crystal & method & valence offset (film less substrate) [eV] \\
\hline
monoclinic AlNbO$_{4}$ (20$\bar{1}$) deposited on cubic InAs (110) & ML-r²SCAN+rVV10 with HSE06 band edges & -2.36 \\
cubic Mg$_{2}$Ge (111) deposited on tetragonal CuGaS$_{2}$ (101) & ML-r²SCAN+rVV10 with HSE06 band edges & 1.24 \\
I41/amd CaCrO4(100) on Pm-3m BaSnO3(110) & ML-r²SCAN+rVV10 with HSE06 band edges & -0.95 \\
orthorhombic YScO$_{3}$ (100) deposited on tetragonal HgI$_{2}$ (001) & ML-r²SCAN+rVV10 with HSE06 band edges & -0.65 \\
cubic BaSe (100) deposited on cubic BAs (110) & ML-r²SCAN+rVV10 with HSE06 band edges & -0.36 \\
P-3m1 HfSe2(0001) on P42/mnm TiO2(110) & ML-r²SCAN+rVV10 with HSE06 band edges & 2.25 \\
tetragonal Cu$_{2}$HgSiTe$_{4}$ (001) deposited on hexagonal Si$_{3}$N$_{4}$ (10$\bar{1}$0) & ML-r²SCAN+rVV10 with HSE06 band edges & 1.56 \\
P63/mmc LaSeF(10-10) on Cmcm BaCu4S3(010) & ML-r²SCAN+rVV10 with HSE06 band edges & -1.47 \\